# Predictions of a model fitted to DFT for real and hypothetical materials (not calculations)

Sn$_{4}$MnTi (space group P6$_{2}$22, hexagonal) by ML-r²SCAN -> Im(ε) at 633 nm 29.1
Zn$_{6}$Mg$_{4}$Ba (space group P-6m2, hexagonal) by ML-r²SCAN -> Im(ε) at 633 nm 24.8
La$_{3}$ZnGe$_{4}$Pt$_{3}$ (space group I4mm, tetragonal) by ML-r²SCAN -> Im(ε) at 633 nm 15.7
Ga$_{2}$Pd$_{4}$LaCa$_{2}$ (space group C2/m, monoclinic) by ML-r²SCAN -> Im(ε) at 633 nm 10.0
Zn$_{2}$Ag$_{4}$Y$_{3}$ (space group C2/m, monoclinic) by ML-r²SCAN -> Im(ε) at 633 nm 9.5
GaZnYBa (space group R3m, rhombohedral) by ML-r²SCAN -> Im(ε) at 633 nm 17.1
ZnTbMg$_{14}$ (space group P-6m2, hexagonal) by ML-r²SCAN -> Im(ε) at 633 nm 14.8
AgPd5S8 (space group P-3m1) by ML-r²SCAN -> Im(ε) at 633 nm 21.3
Ti$_{2}$MgIn$_{2}$ (space group Immm, orthorhombic) by ML-r²SCAN -> Im(ε) at 633 nm 21.4
BaSrSiPPd$_{6}$ (space group Pc, monoclinic) by ML-r²SCAN -> Im(ε) at 633 nm 16.2
Y3Ga12As (space group P4/mmm) by ML-r²SCAN -> Im(ε) at 633 nm 31.5
Pd$_{5}$Mn$_{2}$Mg$_{8}$Sr (space group P-42m, tetragonal) by ML-r²SCAN -> Im(ε) at 633 nm 12.8
BaCa3MnGa6Rh3 (space group Amm2) by ML-r²SCAN -> Im(ε) at 633 nm 15.6
Ir$_{10}$Bi$_{2}$Ni$_{3}$Co$_{6}$Zr (space group P6/mmm, hexagonal) by ML-r²SCAN -> Im(ε) at 633 nm 30.6
CeGa4Pd (space group F-43m) by ML-r²SCAN -> Im(ε) at 633 nm 28.8
In$_{3}$Pd$_{2}$Mg (space group Cmcm, orthorhombic) by ML-r²SCAN -> Im(ε) at 633 nm 22.6
Pd2Pt5Sn (space group Pbam) by ML-r²SCAN -> Im(ε) at 633 nm 22.6
AlCa$_{2}$Ge (space group P2$_{1}$/m, monoclinic) by ML-r²SCAN -> Im(ε) at 633 nm 16.9
CuGdSi (space group P6$_{3}$/mmc, hexagonal) by ML-r²SCAN -> Im(ε) at 633 nm 14.3
Ga$_{5}$Ir$_{6}$Fe (space group P-3m1, trigonal) by ML-r²SCAN -> Im(ε) at 633 nm 18.4
GaInCaSr (space group F-43m, cubic) by ML-r²SCAN -> Im(ε) at 633 nm 11.9
Sn$_{4}$Pt$_{2}$La$_{3}$ (space group R-3, rhombohedral) by ML-r²SCAN -> Im(ε) at 633 nm 17.3
InZnAgZr (space group F-43m, cubic) by ML-r²SCAN -> Im(ε) at 633 nm 15.8
NbRb3 (space group Cmcm) by ML-r2SCAN+rVV10 -> Im(ε) at 633 nm 7.4